Properties predicted by machine learning:

## O6 Ra2 Sc2 Sr1 [No. 139], (100) facet, from the bulk band edges
ML-hybrid DFT (HSE06) results
ionization energy: 4.4 eV

## Ag3 Ba1 Cu1 S12 Sc4 Sr3 [No. 8], (33-1) facet, from the bulk band edges
ML-hybrid DFT (HSE06) results
ionization energy: 5.0 eV

## Al1 F4 S1 Sm1 [No. 2], (22-1) facet, from the bulk band edges
ML-hybrid DFT (HSE06) results
remark: 4f levels left out
ionization energy: 7.1 eV

## YOCl (yttrium oxychloride) [No. 129], (001) facet, from the bulk band edges
ML-hybrid DFT (HSE06) results
ionization energy: 8.4 eV

## LuO(OH) [P21/m], (10-1) surface, from the bulk band edges
ML-hybrid DFT (HSE06) results
ionization energy: 6.4 eV

## CdHfO3 (cadmium hafnate) [No. 148], (0001) facet, from the bulk band edges
ML-hybrid DFT (HSE06) results
ionization energy: 6.8 eV

## Na1 O7 P2 Yb1 [No. 14], (101) facet, from the bulk band edges
ML-hybrid DFT (HSE06) results
ionization energy: 8.4 eV

## Lu1 Na1 O6 Ti2 [No. 26], (120) facet, from the bulk band edges
ML-hybrid DFT (HSE06) results
ionization energy: 7.7 eV

## Ca2 F2 Se1 [No. 139], (001) facet, from the bulk band edges
ML-r2SCAN+rVV10 results
ionization energy: 6.6 eV

## Ba2 Ge2 P1 Rh1 Si3 [No. 53], (100) facet, from the bulk band edges
ML-hybrid DFT (HSE06) results
ionization energy: 4.0 eV

## C6H5N5 [No. 2], (001) facet, from the bulk band edges
ML-hybrid DFT (HSE06) results
ionization energy: 6.6 eV

## I4 Li2 Mg1 [No. 82], (100) facet, from the bulk band edges
ML-r2SCAN+rVV10 results
ionization energy: 7.3 eV

## As8 Ba3 O28 Ra1 Zn4 [No. 12], (001) facet, from the bulk band edges
ML-hybrid DFT (HSE06) results
ionization energy: 7.2 eV

## Cr1 F6 K3 [No. 148], (01-12) facet, from the bulk band edges
ML-r2SCAN+U results
ionization energy: 4.9 eV

## cubic perovskite AgZnF3, (100) facet, from the bulk band edges
ML-hybrid DFT (HSE06) results
ionization energy: 7.7 eV

## Au2 Gd1 La5 O14 Y2 [No. 2], (001) facet, from the bulk band edges
ML-hybrid DFT (HSE06) results
ionization energy: 5.2 eV

## Ba1 S3 Te1 [No. 42], (100) facet, from the bulk band edges
ML-hybrid DFT (HSE06) results
ionization energy: 5.4 eV

## Mo1 O6 Rb1 Sb1 [No. 76], (110) facet, from the bulk band edges
ML-DFT (r2SCAN) results
ionization energy: 6.9 eV

## Ba5 Ge2 N6 [No. 15], (11-1) facet, from the bulk band edges
ML-DFT (r2SCAN) results
ionization energy: 2.1 eV

## TiNb2SnO8 [Pbcn], (310) surface, from the bulk band edges
ML-r2SCAN+U results
ionization energy: 6.7 eV

## KNiF3 (potassium nickel trifluoride) [No. 194], (11-21) facet, from the bulk band edges
ML-r2SCAN+U+rVV10 results
ionization energy: 7.7 eV

## Cu1 O1 Rb1 [No. 71], (100) facet, from the bulk band edges
ML-hybrid DFT (HSE06) results
ionization energy: 3.5 eV

## Hg1 S2 Tl2 [No. 12], (40-1) facet, from the bulk band edges
ML-hybrid DFT (HSE06) results
ionization energy: 4.9 eV

## KNpTiO5 [C2/c], (31-1) surface, from the bulk band edges
ML-DFT (r2SCAN) results
ionization energy: 5.4 eV